A machine-learned model estimated all of the following values to approximate the stated functional; they are not calculations or measurements. Some random noise has been added.

System: an extra copper atom between lattice sites at the junction of Sr<sub>5</sub>Ge<sub>3</sub> (relaxed from COD 8101451) and Si(110) (remark: an idealized interface); functional: ML-predicted DFT-r2SCAN; segregation energy (negative when the best interface site is more stable than a site inside the semiconductor): -1.45 eV.
The ML-predicted DFT-r2SCAN functional places the segregation energy (final minus initial energy as the dopant leaves the semiconductor interior for the best interface site) for the palladium interstitial at an interface site in the a-Y<sub>0.8</sub>Sr<sub>0.2</sub>O<sub>1.4</sub>/Si(001) stack (remark: an idealized interface; a learned potential made the glass) at -0.18 eV.
The E_bind (isolated defects minus complex) for neutral pair from neutral constituents that ML-predicted DFT-HSE06 assigns to the manganese–strontium complex (Mn(Ga)–Sr(Ga)) in gallium monoarsenide is 1.0 eV.
ML-predicted DFT-HSE06 predicts the binding energy Eb (> 0 is attractive) for neutral pair from neutral constituents for a barium substitutional on germanium adjacent to a vanadium substitutional on silicon in zinc-blende Si₀.₅Ge₀.₅ (No. 216, modeled as an ordered alloy) to be 2.9 eV.
Turning to H_Si-Br_Si in Si-I, the ML-predicted DFT-HSE06 Eb for neutral defects (positive = bound) amounts to 3.4 eV.
For reference, the ML-predicted r2SCAN+rVV10 relaxed separation work for the interface between Na(110) and rock salt-structured TaN(001) containing boron at a dose of 7.8e14 cm^-2 (remark: this method has passed no lab check, and failed one on pairs that react) is about 2.0 J m-2.
With the ML-predicted DFT-HSE06 functional, the interstitial-to-cluster binding energy for the Cu_i defect attached to the vacancy-dopant cluster P3V in diamond-cubic Ge (Fd-3m) (remark: all defects neutral) works out to about 3.6 eV.
Note that the ML-predicted DFT-HSE06 association energy (neutral defects, positive = bound) for a pair made of Pt on a lattice site and Se on a lattice site in diamond-cubic Ge (Fd3̄m, no. 227) is 1.64 eV.
The ML-predicted DFT-r2SCAN functional places the dopant segregation energy (best interface site relative to the semiconductor interior, negative if the interface is preferred) for an interstitial copper atom in the interfacial region of a-Hf<sub>0.7</sub>Al<sub>0.3</sub>O<sub>1.59</sub>N<sub>0.18</sub>/SiGe(001) (remark: an idealized interface; a learned potential made the glass) at -1.1 eV.
The ML-predicted DFT-r2SCAN bulk-to-interface transfer energy (dopant energy at the best interface site minus that in the semiconductor) for interstitial niobium at the interface between BeCu and SiGe(001) (remark: an idealized interface) is -2.09 eV.
The short answer is that the ML-predicted DFT-HSE06 binding energy of the complex (neutral pair from neutral constituents, isolated defects minus complex) for W-site P next to the W vacancy in 2H-WS2 is 0.3 eV.
